Provenance: each value below was estimated by a machine-learned model emulating the named method, and none was calculated or measured. Some random noise has been added.

For Sc on Hf's site next to interstitial Na in monoclinic HfO2 (P21/c), the association energy for neutral pair from neutral constituents (energy released on pairing) at the ML-DFT-HSE06 level of theory is 5.0 eV.
For an interstitial zirconium atom in the interfacial region of W/Si (110) (remark: an idealized interface), we find the ML-DFT-r2SCAN interface segregation energy to be -2.41 eV.
For tellurium substituting for Si at the buried interface of Ca₀.₈Ge₀.₂O₁.₂-covered SiGe (001) (remark: an idealized interface; a learned potential made the glass), the ML-DFT-r2SCAN interfacial dopant segregation energy is -0.44 eV.
In this work, the E_b for neutral pair from neutral constituents (> 0 is attractive) for an aluminum interstitial defect paired with a lanthanum atom occupying a germanium lattice site in zinc-blende Si0.5Ge0.5 (alloy in an ordered configuration) at the ML-DFT-HSE06 level is 2.66 eV.
ML-r²SCAN+rVV10 work of separation (relaxed, with the impurity staying on whichever surface gives the lower energy) for a layer of Mo (110) on a substrate of SiO₂ (0001) (quartz type) with 7.3e14 atoms/cm² of boron sandwiched between them (remark: this method failed a lab check: a work of adhesion's change between two substrates): 0.41 J m-2.
With the ML-DFT-r2SCAN functional, the best-site segregation energy for substitutional tellurium at an interface site in the W/SiGe (110) stack (remark: an idealized interface) works out to -1.73 eV.
System: a layer of Ru (0001) on a substrate of Si₃N₄ (101̄0) (β-silicon nitride type) with 12.5 nitrogen atoms per square nanometre sandwiched between them (remark: not checked against measurements); functional: ML-DFT-r2SCAN; interfacial work of separation (both surfaces relaxed, impurity retained by the one that binds it more strongly): 1.5 J m-2.
Density functional theory with ML-DFT-r2SCAN puts the interface segregation energy (lowest-energy interface site minus semiconductor bulk site) for the CaGe/Ge (001) heterointerface hosting an extra hydrogen atom between lattice sites (remark: an idealized interface) at -2.0 eV.
For an overlayer of Cu (111) on Sr-terminated orthorhombic perovskite-structured SrZrO₃ (101) with a sheet density of 3.0e14 chromium atoms per cm² at the buried interface (remark: this method failed a lab check: a work of adhesion's change between two substrates), ML-r²SCAN+rVV10 gives the film-substrate work of separation (including relaxation, with the impurity remaining on the surface where it is more stable) as 0.85 J m-2.
The ML-DFT-HSE06 binding energy (positive if they attract) (between neutral defects) for the Se-W pair (Se_{Ge}–W_{i}) in α-Ge is 1.01 eV.
If you need the dopant segregation energy for a single tellurium atom replacing Ge located at the Ge (110)/GdSi boundary (remark: an idealized interface), ML-DFT-r2SCAN gives about -3.6 eV.
Here the dopant segregation energy for a single zinc interstitial at the interface between TaC and SiGe (110) (remark: an idealized interface) is given by ML-DFT-r2SCAN as -2.66 eV.
